{"compound": "MgZn2(SbO4)2", "space_group": "P21/c", "method": "ML-r²SCAN shifted to the HSE06 gap", "energy at which direct absorption first reaches 10 per micrometre [eV]": 4.72}
{"compound": "F8 K1 Li1 Y2", "space_group": "No. 63", "method": "ML-r²SCAN + SOC", "valence-band linear Rashba/Dresselhaus spin-splitting coefficient [eV Å]": 0.0000}
{"compound": "P63/mmc Lu(10-10) on Fm-3m NaBr(100)", "method": "ML-r²SCAN+rVV10 with HSE06 band edges", "remark": "this method failed a lab check", "p-type SBH [eV]": 4.74}
{"compound": "Ba1 Ca1 Ga3 Ge3 Pt2", "space_group": "No. 41", "method": "ML-r2SCAN", "widest gap in the phonon density of states [cm^-1]": 7}
{"compound": "Hg1 S4 Zn3", "space_group": "No. 31", "method": "ML-r²SCAN and r²SCAN+rVV10", "index of refraction": 2.45}
{"compound": "Br1 Cl1 Cu2 F2", "space_group": "No. 99", "method": "ML-r²SCAN + SOC", "r2SCAN band gap with spin-orbit coupling [eV]": 0.62}
{"compound": "Ag6 As1 O8 Sb1", "space_group": "No. 14", "system": "F substituting for O, growth conditions giving the lowest defect formation energy", "method": "ML-r²SCAN with HSE06 band edges", "remark": "further charges may be stable", "E_f(q = 0, EF = E_VBM) [eV]": 0.75}
{"compound": "Nb2 Pd3 Rh3", "space_group": "No. 47", "method": "ML-r2SCAN", "SOC-corrected formation energy [eV/atom]": -0.47}
{"compound": "Be1 Mg3 Se4", "space_group": "No. 10", "method": "ML-r²SCAN and r²SCAN+rVV10", "electronic part of the polarisability (αel) [Å³ per formula unit]": 22.8}
{"compound": "Br4 I2 K2 Ti1", "space_group": "No. 8", "method": "ML-r²SCAN+rVV10 shifted to the HSE06 gap", "birefringence at 589 nm": 0.26}
{"compound": "PtB12C2", "space_group": "Imma", "method": "ML-r2SCAN", "Debye temperature θD [K]": 927}
{"compound": "Sc5 Se2 Sn2", "space_group": "No. 64", "method": "ML-r2SCAN", "reflectance at a wavelength of 633 nm [%]": 44.7}